Estimates for ideal, clean interfaces

Within surrogate r2SCAN+rVV10, an InP(110)/Ge4As2Te7(0001) stack is found to have a W_sep of 0.26 J m⁻².
Within surrogate r2SCAN+rVV10, an Os(0001)/MgPSe3(0001) stack (remark: this method failed a lab check: work of separation) is found to have a W_sep of 1.54 J m⁻².
a Ca3Ti2O7(100)/NaCl(100) stack was studied in surrogate r2SCAN+rVV10, where its W_sep equals 0.97 J m⁻².
Within surrogate r2SCAN+rVV10, a Ba2PbO4(110)/c-BN(110) stack is found to have a W_sep of 1.77 J m⁻².